# A fitted model's guesses for materials that may not exist (not simulated directly)

CaCN₂ (#121), (0 0 1)-oriented surface | ML-r²SCAN+rVV10 | surface energy 0.8 J/m²
Sr₉Ag₈Rh₁₆ (#189), neutral vacant strontium site, Sr-rich chemical potentials | ML-r2SCAN meta-GGA | defect formation energy 3.1 eV